Surrogate-model predictions

We ran surrogate HSE06 on Cl on C's site next to interstitial Na in 4H-SiC (P63mc) and found that its binding energy of the complex (neutral defects, isolated defects minus complex) is 1.47 eV.

We ran ML-estimated HSE06 on the (Si_N + Zn_Al) complex in 2H-aluminum nitride and found that its binding energy of the complex (Si_N (q = +2) + Zn_Al (q = -1) ⇌ (Si_N–Zn_Al) (q = +1), isolated defects minus complex) is 2.09 eV.

When N on O's site next to Sn on Hf's site in monoclinic HfO2 (P21/c) is calculated with ML-estimated HSE06, the binding energy of the complex (N_O (q = +4) + Sn_Hf (q = 0) ⇌ (N_O–Sn_Hf) (q = +4), isolated defects minus complex) is 0.36 eV.

We ran surrogate HSE06 on the (C_Hf + N_i) complex in ordered Hf0.5Zr0.5O2 (Pc) (ordered arrangement of the alloy atoms) and found that its binding energy of the complex (Fermi level at the host's own trapped hole's level, isolated defects minus complex) is 2.38 eV.

When the (B_Ga + Cu_i) complex in wurtzite gallium nitride (P6_3mc) is calculated with estimated HSE06, the binding energy of the complex (neutral defects, isolated defects minus complex) is 0.83 eV.

We ran estimated HSE06 on the (Cl_i + Cr_i) complex in silicon-I and found that its binding energy of the complex (Cl_i (q = 0) + Cr_i (q = 0) ⇌ (Cl_i–Cr_i) (q = 0), isolated defects minus complex) is 1.07 eV.

When the (Al_In + Te_O) complex in bixbyite indium oxide (Ia-3) is calculated with ML-HSE06, the binding energy of the complex (neutral defects, isolated defects minus complex) is 0.62 eV.

We ran ML-HSE06 on F on As's site next to Sn on Ga's site in zinc-blende GaAs (F-43m) and found that its binding energy of the complex (F_As (q = +2) + Sn_Ga (q = +1) ⇌ (F_As–Sn_Ga) (q = +3), isolated defects minus complex) is -0.6 eV.

We ran estimated HSE06 on the (Hf_Zn + V_Zn) complex in zincite (zinc oxide) and found that its binding energy of the complex (neutral defects, isolated defects minus complex) is 5.46 eV.

We ran ML-estimated HSE06 on I on P's site next to S on P's site in zinc-blende GaP (F-43m) and found that its binding energy of the complex (I_P (q = 0) + S_P (q = +1) ⇌ (I_P–S_P) (q = +1), isolated defects minus complex) is 0.12 eV.

We ran surrogate HSE06 on Mg on Ga's site next to Se on O's site in β-Ga2O3 (C2/m) and found that its binding energy of the complex (Mg_Ga (q = -1) + Se_O (q = +4) ⇌ (Mg_Ga–Se_O) (q = +3), isolated defects minus complex) is 2.1 eV.

When B on C's site next to interstitial Cl in C (Fd-3m) is calculated with surrogate HSE06, the binding energy of the complex (Fermi energy at mid-gap, isolated defects minus complex) is 2.01 eV.

When the (Mn_i + O_i) complex in hexagonal lanthanum oxide is calculated with ML-estimated HSE06, the binding energy of the complex (Mn_i (q = +1) + O_i (q = -2) ⇌ (Mn_i–O_i) (q = -1), isolated defects minus complex) is 0.76 eV.

We ran ML-HSE06 on Ga on S's site next to Mo on W's site in 2H-WS2 (P63/mmc) and found that its binding energy of the complex (Ga_S (q = 0) + Mo_W (q = 0) ⇌ (Ga_S–Mo_W) (q = 0), isolated defects minus complex) is 0.18 eV.

When the (Fe_Al + Ti_Al) complex in α-alumina is calculated with ML-estimated HSE06, the binding energy of the complex (Fe_Al (q = -1) + Ti_Al (q = -1) ⇌ (Fe_Al–Ti_Al) (q = -2), isolated defects minus complex) is -0.17 eV.

When the (Mg_Ti + Cu_i) complex in rutile titanium dioxide (P4_2/mnm) is calculated with ML-estimated HSE06, the binding energy of the complex (Mg_Ti (q = -1) + Cu_i (q = +2) ⇌ (Mg_Ti–Cu_i) (q = +1), isolated defects minus complex) is 0.57 eV.